# ML estimates for materials that may not exist

Calculations on ScTlAg2Sn2Te3S3 in P2_1/m with ML-r2SCAN and r2SCAN+rVV10 yield an optical permittivity ε_opt of 13.7.
Calculations on the (0001) surface of Ba3Sc4O9 in R-3 (from the bulk band edges) with ML-HSE yield a VBM depth below vacuum of 2.72 eV.
With ML-r²SCAN, we obtain for PdGa6Al in P4/mmm a predicted Eg of 0.00 eV.
Calculations on Ca14LaMgAl14 in P4/mbm with ML-r²SCAN yield a bulk resistivity at room temperature of 41.2 μΩ cm.